Learned estimates of DFT results for real and hypothetical materials

| compound | functional | separation between the metal and substrate slabs [Å] |
|---|---|---|
| MoSi₂ (110) covered by CuZn (110) | ML-r2SCAN+rVV10 | 2.2 |